{"formula": "Ca(MnO)2(PO4)2·4H2O", "sg": "P1", "xc": "ML-r2SCAN+U", "formation energy [eV per atom]": -1.8}
{"formula": "RaMnPF", "sg": "P4/nmm", "case": "(101) surface", "xc": "ML-r²SCAN", "ionization potential [eV]": 3.6}
{"formula": "LiMgCuGa intermetallic", "sg": "P63mc", "xc": "ML-r²SCAN", "plasma frequency [eV]": 6.4}
{"formula": "Mo(110) on ScPO4(100) (zircon structure)", "xc": "ML-r2SCAN+rVV10", "remark": "this method failed a lab check", "work of separation [J/m²]": 1.1}
{"formula": "titanium sulfide (Ti17S20)", "sg": "R3m", "case": "(01-18) surface", "xc": "ML-GGA-PBEsol", "work function [eV]": 4.0}
{"formula": "Y6CuSi2", "sg": "Immm", "xc": "ML-r²SCAN", "formation energy [eV per atom]": -0.5}
{"formula": "GaP(100) [F-43m] contacted by NbB2(10-11) [P6/mmm]", "xc": "ML-r2SCAN+rVV10 with HSE06 band edges", "remark": "this method failed a lab check", "electron barrier [eV]": 1.4}
{"formula": "LaPt2Cu intermetallic", "sg": "R-3m", "case": "(01-15) surface", "xc": "ML-r²SCAN", "surface energy [J/m²]": 1.3}
{"formula": "amorphous Fe76Hf19Si5", "xc": "ML-r²SCAN", "remark": "a learned potential made the glass", "density [g/cm³]": 9.5}
{"formula": "Sr(SCN)2", "sg": "C2/c", "case": "interstitial H", "xc": "ML-HSE", "remark": "further charges may be stable", "transition level above valence band (0/-1) [eV]": 2.7}
{"formula": "Ca6NP3", "sg": "R-3", "xc": "ML-r2SCAN+rVV10", "mean electron effective mass [electron masses]": 0.4}
{"formula": "thorium magnesium telluride (Th5MgTe4)", "sg": "I4/m", "case": "(310) surface", "xc": "ML-r²SCAN", "surface energy [J/m²]": 0.7}
{"formula": "a-Al51C18N31 (at.%, mass density 2.454 g cm⁻³)", "xc": "ML-r²SCAN", "remark": "a learned potential made the glass", "static dielectric constant": 10}
{"formula": "AgMg(110) bonded to HfSi(210)", "xc": "ML-r2SCAN+rVV10", "remark": "this method failed a lab check", "work of separation [J/m²]": 2.0}
{"formula": "a-Ga21Ge18Te61 (at.%)", "xc": "ML-r2SCAN+D3", "remark": "a learned potential made the glass", "predicted gap without tail states [eV]": 1.1}
{"formula": "Pnma GeSe(100) on P4/nmm LaCuOS(001)", "xc": "ML-r2SCAN+rVV10 with HSE06 band edges", "valence offset (film less substrate) [eV]": -0.3}
{"formula": "a-(ZnO)0.6(SnO2)0.289(Ga2O3)0.111", "xc": "ML-r2SCAN+rVV10", "remark": "a learned potential made the glass", "Young's modulus [GPa]": 109}
{"formula": "amorphous As26Ti9Te45S20", "xc": "ML-r2SCAN with HSE06's shift", "remark": "a learned potential made the glass; this method failed a lab check", "predicted Tauc gap [eV]": 0.8}
{"formula": "Ta2WB2", "sg": "P4/mbm", "case": "(111) surface", "xc": "ML-r²SCAN", "work function [eV]": 4.6}
{"formula": "Sc2Y4O9", "sg": "P-3c1", "xc": "ML-HSE06, on the structure from r2SCANh", "electronic permittivity in HSE06": 3.8}
{"formula": "scandium tin oxide (Sc2SnO5)", "sg": "Pbcn", "case": "temperature: 300", "xc": "ML-r²SCAN", "mean lattice thermal conductivity with one isotope of each element at 300 K by the Boltzmann equation in r2SCAN [W/(m K)]": 11}
{"formula": "InP–InxGa1−xAs (x = 0.4375) heterointerface, coherently strained to (001)-oriented InAs0.625P0.375", "xc": "ML-HSE06 + spin-orbit coupling", "remark": "this method failed a lab check", "hole barrier from the first layer into the second [eV]": -0.4}
{"formula": "Li2O8PdPt3Sr2", "sg": "Pmm2", "xc": "ML-HSE", "predicted band gap [eV]": 1.4}
{"formula": "MnPdCu4 intermetallic", "sg": "C2/m", "case": "(151) surface", "xc": "ML-r²SCAN", "surface energy [J/m²]": 1.6}